Estimated by a model fitted to DFT

Crystal	Method	Remark	Interfacial work of separation [J m⁻²]
orthorhombic NbB(010)/hexagonal Tc(10-11) interface	ML-estimated r2SCAN+rVV10	-	5.2
cubic LaRh2(110)/half-Heusler TmNiSb(110) interface	ML-estimated r2SCAN+rVV10	this method failed a lab check: work of separation	2.65